Surrogate-model predictions

Fm-3m CoSi2(110) on R-3m NiBr2(0001)
functional: ML-predicted r²SCAN+rVV10
remark: this method failed a lab check: work of separation
interfacial work of separation: 0.37 J/m2

Pt3Sn(111) on Sr2TiO4(001) (K2NiF4 structure)
functional: ML-predicted r²SCAN+rVV10
remark: this method failed a lab check: a work of adhesion's change between two substrates
interfacial work of separation: 1.04 J/m2

Pnma Sr3SiO(100) on F-43m ZnSe(110)
functional: ML-predicted r²SCAN+rVV10
interfacial work of separation: 1.25 J/m2

Nb (110)/CeO$_{2}$ (111)
functional: ML-predicted r²SCAN+rVV10
remark: this method failed a lab check: work of separation
interfacial work of separation: 2.83 J/m2

NdBO$_{3}$ (101)/LaBO$_{3}$ (101)
functional: ML-predicted r²SCAN+rVV10
interfacial work of separation: 1.73 J/m2

Os (0001) on top of Ti-terminated TiB$_{2}$ (0001)
functional: ML-predicted r²SCAN+rVV10
remark: this method has passed no lab check, and failed one on pairs that react
interfacial work of separation: 6.03 J/m2

NdPdBi (100)/GdNbO$_{4}$ (110)
functional: ML-predicted r²SCAN+rVV10
interfacial work of separation: 1.34 J/m2

TaB (010)/Th$_{2}$N$_{2}$Te (101)
functional: ML-predicted r²SCAN+rVV10
remark: this method failed a lab check: work of separation
interfacial work of separation: 1.9 J/m2

Cmcm YGe3(001) on C2/m Ni3Sn4(001)
functional: ML-predicted r²SCAN+rVV10
interfacial work of separation: 1.76 J/m2

Pt$_{2}$Si (100)/P$_{2}$O$_{5}$ (100)
functional: ML-predicted r²SCAN+rVV10
remark: this method failed a lab check: work of separation
interfacial work of separation: 0.23 J/m2

Pa (110)/Ru (10$\bar{1}$0)
functional: ML-predicted r²SCAN+rVV10
interfacial work of separation: 5.91 J/m2

LaRh$_{2}$ (110)/SrRuO$_{3}$ (010)
functional: ML-predicted r²SCAN+rVV10
interfacial work of separation: 3.29 J/m2